Machine-learning estimates, not calculations

Calculations on the nearest-neighbour configuration of substitutional Zn on the C site and substitutional Si on the C site in 4H-SiC with ML-HSE06 (remark: shallow levels aren't counted) yield a transition level for +1/0 relative to the VBM of 0.84 eV.
With ML-estimated HSE06, we obtain for a Fe atom at an interstitial site next to a N_i interstitial in polar orthorhombic HfO2 (remark: shallow levels aren't counted) a transition level above valence band (0/-1) of 3.89 eV.